formula	case	method	remark	result
melilite-type Ca₂MgGe₂O₇	Geᵢ, in the growth that favours it most	ML-r2SCAN with HSE06 band edges	further charges may be stable	E_form (E_F at midgap) 1.9 eV
Au(110)–arsenene monolayer interface	-	ML-r2SCAN+rVV10 with HSE06 band edges	this method failed a lab check	n-type SBH 0.6 eV